# ML estimates for known or invented materials (not simulated directly)

With ML-r2SCAN+rVV10, we obtain for As4 Ba8 H2 O1 [I4/mmm, No. 139] a hole effective mass m_h* of 0.50 m₀.